Machine-learning estimates

When F on O's site in Ba3Ti2O7 (space group Fmm2) (in the growth that favours it most) is calculated with ML-r2SCAN with HSE06 band edges (remark: further charges may be stable), the formation energy with Fermi level in mid gap is -1.71 eV.

When Ce/Os site exchange in Os<sub>2</sub>Nd<sub>2</sub>Ce (space group #41) (charge: 0) is calculated with ML-r2SCAN, the energy to exchange two nearby atoms is 2.06 eV.

When amorphous HfAlSiO<sub>x</sub> (Hf:Al:Si = 51:37:12) is calculated with ML-r2SCAN+rVV10 (remark: a learned potential made the glass), the formation energy is -3.46 eV/atom.

We ran ML-r2SCAN on a dilute Zr dopant in Ag and found that its heat of solution from its element is 0.39 eV.

We ran ML-r2SCAN+rVV10 on amorphous As26Sb23S37Se14 (remark: a learned potential made the glass) and found that its density is 4.19 g/cm³.

We ran ML-r2SCAN, quasi-harmonic to first order on BaCa3Ti3MnSi7 (space group I4/mmm) and found that its mean linear thermal expansion at 300 K by r2SCAN is 11.9 10⁻⁶/K.

We ran ML-r2SCAN+rVV10 on C<sub>18</sub>H<sub>20</sub>N<sub>6</sub>O<sub>10</sub> (space group #5) and found that its mean electron effective mass is 9.3 electron masses.

When CuTbGe (space group #186) is calculated with ML-r2SCAN, the shear modulus is 62 GPa.

When the (001) surface of Zn4N2BrCl (space group I-42m) is calculated with ML-r2SCAN, the ionization potential is 6.01 eV.

When amorphous As–Sb–Se (6 at.% As, 72 at.% Sb and 22 at.% Se) is calculated with ML-r2SCAN+rVV10 (remark: a learned potential made the glass), the density is 5.85 g/cm³.

We ran ML-r2SCAN+rVV10 on ThAuRbTe<sub>3</sub> (space group #63) and found that its mean electron effective mass is 0.93 electron masses.

When glassy TiAlOx (Ti:Al = 55:45) is calculated with ML-r2SCAN+rVV10 (remark: a learned potential made the glass), the density is 3.64 g/cm³.